Predictions of a model fitted to DFT for real and hypothetical materials

Compound & Symmetry & Functional & Result \\
\hline
Be2TaN3 & Cc & ML-r2SCAN & hole mass 0.96 m_e \\
Ca$_4$AlNbO$_8$ & P2$_1$/c & ML-r2SCAN & hole mass 6.9 m_e \\
MgW$_2$Sc$_2$O$_8$ & C2 & ML-r2SCAN+U & hole mass 7.6 m_e \\
C$_6$H$_8$N$_{10}$Ga$_{10}$ & P$\bar{1}$ & ML-r2SCAN+rVV10 & hole mass 3.4 m_e \\
SnSF$_2$ & P3$_1$21 & ML-r2SCAN+rVV10 & hole mass 3.7 m_e \\
Tl$_6$TeSe$_2$O$_6$ & I4/m & ML-r2SCAN & hole mass 1.21 m_e \\
CuMoO$_4$ & C2/c & ML-r2SCAN+U & hole mass 5.0 m_e \\
Li$_2$AuCaBr$_4$ & Pmn2$_1$ & ML-r2SCAN+rVV10 & hole mass 3.4 m_e \\
SnNb(VO$_4$)$_3$ & Fmm2 & ML-r2SCAN & hole mass 5.1 m_e \\
PbTcO$_4$ & I4$_1$/a & ML-r2SCAN & hole mass 2.81 m_e \\
Ge$_7$H$_8$N$_4$ & P2$_1$2$_1$2 & ML-r2SCAN+rVV10 & hole mass 1.42 m_e \\
Cs$_{18}$K$_{12}$Mg$_5$O$_{20}$ & P6$_3$mc & ML-r2SCAN & hole mass 11.5 m_e \\
Hf$_{11}$H$_{28}$C$_{13}$O$_{12}$ & P2$_1$ & ML-r2SCAN+rVV10 & hole mass 3.4 m_e \\
K$_2$BaCeF$_8$ & Pmmm & ML-r2SCAN & hole mass 8.5 m_e \\
YAu$_3$O$_3$ & R$\bar{3}$c & ML-r2SCAN & hole mass 1.13 m_e \\
Sc$_3$NaFr$_2$F$_{12}$ & R-3m, No. 166 & ML-r2SCAN & hole mass 15.3 m_e \\
Bi$_2$Sc$_4$Te$_9$ & P$\bar{3}$c1 & ML-r2SCAN+rVV10 & hole mass 0.49 m_e \\
PbCaTbBiO$_6$ & P2$_1$ & ML-r2SCAN+rVV10, without spin-orbit coupling, averaged at 300 K, over all directions & mean hole mass 2.00 mₑ \\
RbNbSe$_3$ & P2$_1$2$_1$2$_1$ & ML-r2SCAN+rVV10 & hole mass 1.01 m_e \\
Hg$_3$HfTe$_2$Cl$_6$ & P2$_1$/c & ML-r2SCAN+rVV10 & hole mass 2.30 m_e \\
LiPb$_2$AcSe$_4$ & P2$_1$ & ML-r2SCAN+rVV10 & hole mass 0.52 m_e \\
RbZnAs$_3$O$_9$ & R3 & ML-r2SCAN+U & hole mass 7.8 m_e \\
Ca$_5$Se$_4$Te & Immm & ML-r2SCAN+rVV10 & hole mass 0.63 m_e \\
Sn$_2$FeWO$_6$ & P1 & ML-r2SCAN+U & hole mass 6.1 m_e \\